amorphous boron silicon aluminum oxide (Si/(B+Si+Al) = 0.37, Al/(B+Si+Al) = 0.22)
functional: ML-r2SCAN+rVV10
remark: a learned potential made the glass
mass density (ρ): 2.15 g/cm3

amorphous tantalum gallium oxide (Ta₀.₉₂Ga₀.₀₈O₂.₄₂)
functional: ML-r2SCAN+rVV10
remark: a learned potential made the glass
mass density (ρ): 7.29 g/cm3

amorphous tungsten yttrium oxide (W₀.₈₄Y₀.₁₆O₂.₇₆)
functional: ML-r2SCAN+rVV10
remark: a learned potential made the glass
mass density (ρ): 5.45 g/cm3

a-Se-Sb-Nb (32 at.% Sb and 30 at.% Nb, balance Se)
functional: ML-r2SCAN+rVV10
remark: a learned potential made the glass
mass density (ρ): 5.93 g/cm3

amorphous silicon zinc lutetium oxide (Zn/(Si+Zn+Lu) = 0.32, Lu/(Si+Zn+Lu) = 0.07)
functional: ML-r2SCAN+rVV10
remark: a learned potential made the glass
mass density (ρ): 3.57 g/cm3

amorphous Fe-Hf-Si-Co alloy (16 at.% Hf, 8 at.% Si and 5 at.% Co, balance Fe)
functional: ML-r2SCAN
remark: a learned potential made the glass
mass density (ρ): 9.17 g/cm3

a-AlZrBaON (26.7 at.% Al, 11.6 at.% Zr, 6.2 at.% Ba, 27.8 at.% O and 27.8 at.% N)
functional: ML-r2SCAN+rVV10
remark: a learned potential made the glass
mass density (ρ): 4.25 g/cm3

a-Se-Te-Ge (29 at.% Te and 12 at.% Ge, balance Se)
functional: ML-r2SCAN+rVV10
remark: a learned potential made the glass
mass density (ρ): 4.74 g/cm3

amorphous Zr37Mo37Ni18B8
functional: ML-r2SCAN
remark: a learned potential made the glass
mass density (ρ): 8.00 g/cm3

amorphous zinc silicon oxide (Si/(Zn+Si) = 0.31)
functional: ML-r2SCAN+rVV10
remark: a learned potential made the glass
mass density (ρ): 4.33 g/cm3

amorphous tungsten zirconium lutetium aluminum oxide (Zr/(W+Zr+Lu+Al) = 0.13, Lu/(W+Zr+Lu+Al) = 0.13, Al/(W+Zr+Lu+Al) = 0.12)
functional: ML-r2SCAN+rVV10
remark: a learned potential made the glass
mass density (ρ): 5.68 g/cm3

a-Sb-Se-Te-In (25 at.% Se, 20 at.% Te and 16 at.% In, balance Sb)
functional: ML-r2SCAN+rVV10
remark: a learned potential made the glass
mass density (ρ): 5.81 g/cm3

amorphous zinc zirconium yttrium oxide (Zr/(Zn+Zr+Y) = 0.16, Y/(Zn+Zr+Y) = 0.13)
functional: ML-r2SCAN+rVV10
remark: a learned potential made the glass
mass density (ρ): 5.49 g/cm3

amorphous In53Mg22Ge17Zn8 oxide
functional: ML-r2SCAN+rVV10
remark: a learned potential made the glass
mass density (ρ): 5.75 g/cm3

a-B-Ta-P-W (23 at.% Ta, 15 at.% P and 6 at.% W, balance B)
functional: ML-r2SCAN
remark: a learned potential made the glass
mass density (ρ): 9.67 g/cm3

amorphous Si80Y15Ca5 oxynitride with 59% N
functional: ML-r2SCAN+rVV10
remark: a learned potential made the glass
mass density (ρ): 3.27 g/cm3

amorphous aluminum boron barium oxide (Al₀.₈₁B₀.₁₂Ba₀.₀₇O₁.₄₆₅)
functional: ML-r2SCAN+rVV10
remark: a learned potential made the glass
mass density (ρ): 3.25 g/cm3

a-Ge-Se-Si (35 at.% Se and 15 at.% Si, balance Ge)
functional: ML-r2SCAN+rVV10
remark: a learned potential made the glass
mass density (ρ): 4.49 g/cm3

amorphous Si60Co17La12Ca11 oxide
functional: ML-r2SCAN+rVV10
remark: a learned potential made the glass
mass density (ρ): 3.36 g/cm3

a-SiAlON (29.5 at.% Si, 5.6 at.% Al, 59.7 at.% O and 5.2 at.% N)
functional: ML-r2SCAN+rVV10
remark: a learned potential made the glass
mass density (ρ): 2.37 g/cm3

a-SiWScON (16.1 at.% Si, 13 at.% W, 6 at.% Sc, 34.4 at.% O and 30.5 at.% N)
functional: ML-r2SCAN+rVV10
remark: a learned potential made the glass
mass density (ρ): 5.24 g/cm3

amorphous gallium strontium aluminum oxide (Sr/(Ga+Sr+Al) = 0.27, Al/(Ga+Sr+Al) = 0.14)
functional: ML-r2SCAN+rVV10
remark: a learned potential made the glass
mass density (ρ): 4.58 g/cm3

amorphous tantalum silicon hafnium oxide (Si/(Ta+Si+Hf) = 0.29, Hf/(Ta+Si+Hf) = 0.11)
functional: ML-r2SCAN+rVV10
remark: a learned potential made the glass
mass density (ρ): 6.13 g/cm3

a-Se-Ge-Te (26 at.% Ge and 25 at.% Te, balance Se)
functional: ML-r2SCAN+rVV10
remark: a learned potential made the glass
mass density (ρ): 4.58 g/cm3

amorphous aluminum zirconium phosphorus oxide (Zr/(Al+Zr+P) = 0.15, P/(Al+Zr+P) = 0.1)
functional: ML-r2SCAN+rVV10
remark: a learned potential made the glass
mass density (ρ): 3.48 g/cm3

amorphous Mo oxynitride with 15% N
functional: ML-r2SCAN+rVV10
remark: a learned potential made the glass
mass density (ρ): 5.01 g/cm3

amorphous Zr56Hf44 oxynitride with 18% N
functional: ML-r2SCAN+rVV10
remark: a learned potential made the glass
mass density (ρ): 7.41 g/cm3

a-AlBSiMgON (17 at.% Al, 13.7 at.% B, 5.7 at.% Si, 4 at.% Mg, 56 at.% O and 3.6 at.% N)
functional: ML-r2SCAN+rVV10
remark: a learned potential made the glass
mass density (ρ): 2.59 g/cm3

a-S-Te-B (27 at.% Te and 25 at.% B, balance S)
functional: ML-r2SCAN+rVV10
remark: a learned potential made the glass
mass density (ρ): 3.27 g/cm3

a-Si-Fe-Ta (35 at.% Fe and 11 at.% Ta, balance Si)
functional: ML-r2SCAN
remark: a learned potential made the glass
mass density (ρ): 7.20 g/cm3

amorphous Fe58Mo25B10P7
functional: ML-r2SCAN
remark: a learned potential made the glass
mass density (ρ): 8.06 g/cm3

amorphous aluminum germanium boron silicon oxide (Ge/(Al+Ge+B+Si) = 0.27, B/(Al+Ge+B+Si) = 0.23, Si/(Al+Ge+B+Si) = 0.19)
functional: ML-r2SCAN+rVV10
remark: a learned potential made the glass
mass density (ρ): 2.86 g/cm3